Read every value below as a machine-learned estimate of what the stated method would give, not as a calculation or measurement. Some random noise has been added.

For the relaxed separation energy per unit area of the Ti (0001)/ScN (001) boundary decorated with an amount of Zr equivalent to 1.30 ML (remark: not checked against measurements), ML-predicted DFT (r2SCAN) yields 2.8 J m⁻².
Going by ML-predicted DFT (r2SCAN), the best-site segregation energy (interface minus semiconductor interior) for a single vanadium interstitial where Zr5Ge3 meets Si (110) (remark: an idealized interface) should be about -2.5 eV.
Using ML-predicted hybrid DFT (HSE06), we find that the complex binding energy (neutral defects, > 0 is attractive) for Nb in an interstitial position next to Ge substituting for Ga in zinc-blende gallium monoarsenide is about 0.5 eV.
With ML-predicted hybrid DFT (HSE06), the E_bind (neutral pair from neutral constituents, positive = bound) for Si_As-Si_B in zincblende boron arsenide is 1.87 eV.
The ML-predicted DFT (r2SCAN) number for the relaxed interfacial work of separation of Mg (0001) deposited over 9.8 S atoms per square nanometre on Hf-terminated SrHfO3 (101) (remark: not checked against measurements) is about 1.2 J m⁻².
